Surrogate-model predictions

- bixbyite Sc2O3, vacancy-assisted Fe on Sc sites (with V_Sc) carrying total charge -3: surrogate r2SCAN migration enthalpy 2.27 eV